Estimated by a model fitted to DFT

ML-predicted r2SCAN+rVV10 predicts that I4/mcm Ta2Si(211) on F-43m BN(100) (remark: this method failed a lab check: work of separation) has a work per unit area to separate the interface into two free surfaces of 3.22 J/m^2.

ML-predicted r2SCAN+rVV10 predicts that Im-3m Li(110)/Pm-3m ZrIr3(111) has a work per unit area to separate the interface into two free surfaces of 2.71 J/m^2.

ML-predicted r2SCAN+rVV10 predicts that Pm-3m TaIr3(100)/I4/mmm Hf3Te2(001) has a work per unit area to separate the interface into two free surfaces of 1.76 J/m^2.

ML-predicted r2SCAN+rVV10 predicts that C2/m Pt3Si(110)/Pnma SrCaSi(001) (remark: this method failed a lab check: work of separation) has a work per unit area to separate the interface into two free surfaces of 2.59 J/m^2.

ML-predicted r2SCAN+rVV10 predicts that I41/amd Sn(101)/Pm-3m TbHg(110) has a work per unit area to separate the interface into two free surfaces of 1.72 J/m^2.

ML-predicted r2SCAN+rVV10 predicts that P4/mcc NbTe4(111) on Cmcm InI(001) (remark: this method failed a lab check: work of separation) has a work per unit area to separate the interface into two free surfaces of 0.33 J/m^2.

ML-predicted r2SCAN+rVV10 predicts that Pm-3m YB6(111)/Im-3m Fe(110) has a work per unit area to separate the interface into two free surfaces of 3.22 J/m^2.

ML-predicted r2SCAN+rVV10 gives Fm-3m TiN(100) on I4/mcm Hf2Ge(211) a work per unit area to separate the interface into two free surfaces of 2.25 J/m^2.

ML-predicted r2SCAN+rVV10 gives Cmcm YGe(111)/Fd-3m ZnAl2O4(100) (remark: this method failed a lab check: work of separation) a work per unit area to separate the interface into two free surfaces of 2.23 J/m^2.

ML-predicted r2SCAN+rVV10 predicts that Pt3Sn(111) deposited on LaScO3(001) (remark: this method failed a lab check: a work of adhesion's change between two substrates) has a reversible work per unit area to separate the interface into two free surfaces of 1.26 J/m^2.

ML-predicted r2SCAN+rVV10 predicts that I4/m Ti4O5(001)/Fd-3m ScNi2(100) has a work per unit area to separate the interface into two free surfaces of 2.96 J/m^2.

ML-predicted r2SCAN+rVV10 predicts that R-3c InF3(0001) on F-43m AlSb(111)A has a work per unit area to separate the interface into two free surfaces of 1.01 J/m^2.

ML-predicted r2SCAN+rVV10 predicts that P6/mmm YCu5(10-10)/P-43m Cu3NbS4(100) (remark: this method failed a lab check: work of separation) has a work per unit area to separate the interface into two free surfaces of 1.97 J/m^2.

ML-predicted r2SCAN+rVV10 predicts that Cu(001) on Li3PO4(010) (lithiophosphate structure) (remark: this method failed a lab check: a work of adhesion's change between two substrates) has a reversible work per unit area to separate the interface into two free surfaces of 0.68 J/m^2.

ML-predicted r2SCAN+rVV10 gives Fm-3m NaBr(100)/I-42d CdSnAs2(110) a work per unit area to separate the interface into two free surfaces of 0.29 J/m^2.

ML-predicted r2SCAN+rVV10 gives P42/mnm TaO2(100)/Fm-3m CaS(100) (remark: this method failed a lab check: work of separation) a work per unit area to separate the interface into two free surfaces of 0.52 J/m^2.

ML-predicted r2SCAN+rVV10 predicts that CuAu(101) deposited on LaGaO3(010) (remark: this method failed a lab check: a work of adhesion's change between two substrates) has a reversible work per unit area to separate the interface into two free surfaces of 1.58 J/m^2.

ML-predicted r2SCAN+rVV10 gives Pm-3m YbHg(110)/P-3m1 Ag2F(01-11) a work per unit area to separate the interface into two free surfaces of 2.7 J/m^2.

ML-predicted r2SCAN+rVV10 predicts that Ba(110) on NiSi(111) (MnP structure) (remark: this method has passed no lab check, and failed one on pairs that react) has a reversible work per unit area to separate the interface into two free surfaces of 2.11 J/m^2.

ML-predicted r2SCAN+rVV10 predicts that Pm-3m FeNi3(100) on Pm-3n V3Sb(111) has a work per unit area to separate the interface into two free surfaces of 4.56 J/m^2.

ML-predicted r2SCAN+rVV10 gives I41/amd Sn(110)/P63/mmc BaAgSb(10-12) (remark: this method failed a lab check: work of separation) a work per unit area to separate the interface into two free surfaces of 1 J/m^2.

ML-predicted r2SCAN+rVV10 predicts that Cmcm CaPtO3(110)/Pn-3m Cu2O(110) has a work per unit area to separate the interface into two free surfaces of 1.86 J/m^2.

ML-predicted r2SCAN+rVV10 predicts that I4/mcm TiSb2(101)/F-43m YNiBi(110) (remark: this method failed a lab check: work of separation) has a work per unit area to separate the interface into two free surfaces of 1.81 J/m^2.

ML-predicted r2SCAN+rVV10 predicts that Ce(001) deposited on MoN-terminated MoN(11−20) (remark: this method has passed no lab check, and failed one on pairs that react) has a reversible work per unit area to separate the interface into two free surfaces of 3.59 J/m^2.